* cubic InB3As4 in P-43m, no. 215, arsenic vacancy (V_As): ML-r2SCAN with HSE06 band edges (remark: further charges may be stable) transition level ε(0/1-) measured from the VBM 0.58 eV